ML estimates for real and hypothetical materials.

Compound & Space group & Method & Electron polaron binding [meV] \\
\hline
tetragonal TmOCl & P4/nmm, No. 129 & ML-r2SCAN & 120 \\
triclinic Ga$_{9}$Te$_{7}$Ru$_{7}$Se$_{3}$ & P-1, No. 2 & ML-r²SCAN+rVV10 and r²SCAN & 9 \\
orthorhombic SrNa$_{2}$GeSe$_{4}$ & I222, No. 23 & ML-r²SCAN+rVV10 and r²SCAN & 44 \\
monoclinic Cs$_{2}$H$_{2}$P$_{2}$O$_{7}$ & C2/c, No. 15 & ML-r2SCAN & 162 \\
trigonal CaMgZnCl$_{6}$ & P-31c, No. 163 & ML-r2SCAN & 116 \\
Ca2TaN3 & Cmc21 & ML-r2SCAN & 109 \\
monoclinic Zn$_{2}$Si$_{2}$SbP$_{3}$ & C2, No. 5 & ML-r2SCAN & 7 \\
orthorhombic KHfON & Pca2$_{1}$, No. 29 & ML-r2SCAN & 124 \\
Ca2BiAlS5 & Cmc21 & ML-r2SCAN & 79 \\
hexagonal ScCo(CN)$_{6}$ & P6$_{3}$/mmc, No. 194 & ML-r2SCAN & 154 \\
monoclinic BaRaHf$_{3}$O$_{8}$ & Cm, No. 8 & ML-r2SCAN & 192 \\
cubic AgCaF$_{3}$ & Pm-3m, No. 221 & ML-r2SCAN & 182 \\
trigonal YSiBO$_{5}$ & P3$_{1}$21, No. 152 & ML-r2SCAN & 331 \\
orthorhombic K$_{2}$NaAlAs$_{2}$ & Ibam, No. 72 & ML-r²SCAN+rVV10 and r²SCAN & 20 \\
Sc4P4S3O14 & Amm2 & ML-r2SCAN & 273 \\
tetragonal Mg$_{2}$HfS$_{4}$ & P4$_{1}$22, No. 91 & ML-r2SCAN & 73 \\
orthorhombic Sr$_{2}$GaInS$_{5}$ & Cmc2$_{1}$, No. 36 & ML-r²SCAN+rVV10 and r²SCAN & 50 \\
orthorhombic LaAuOS & Cmme, No. 67 & ML-r2SCAN & 61 \\
hexagonal YSc$_{3}$S$_{6}$ & P6$_{3}$/mcm, No. 193 & ML-r2SCAN & 75 \\
P2O3 & P21 & ML-r²SCAN+rVV10 and r²SCAN & 154 \\
perovskite BiRhO$_{3}$ & - & ML-r2SCAN & 69 \\
monoclinic SnCsPO$_{3}$ & Cc, No. 9 & ML-r²SCAN+rVV10 and r²SCAN & 152 \\
CsLi2AlO3 & Ama2 & ML-r2SCAN & 149 \\
tetragonal NaCdSiAgS$_{4}$ & I-42m, No. 121 & ML-r2SCAN & 33 \\
MgHf(BO3)2 & R-3 & ML-r2SCAN & 360 \\
tetragonal Ba$_{2}$OS & P4/nmm, No. 129 & ML-r²SCAN+rVV10 and r²SCAN & 96 \\
monoclinic BaGeSi$_{3}$O$_{9}$ & C2, No. 5 & ML-r2SCAN & 165 \\
CuB7C4 & Pnma & ML-r2SCAN & 34 \\
tetragonal Mg$_{2}$PbO$_{4}$ & P-4b2, No. 117 & ML-r2SCAN & 81 \\
Al7In7Ga2N16 & P1 & ML-r2SCAN & 40 \\
trigonal Ga$_{7}$Si$_{3}$Se$_{3}$S$_{6}$ & P-3m1, No. 164 & ML-r²SCAN+rVV10 and r²SCAN & 20 \\
rhombohedral NaLi$_{3}$P$_{4}$ & R3, No. 146 & ML-r²SCAN+rVV10 and r²SCAN & 33 \\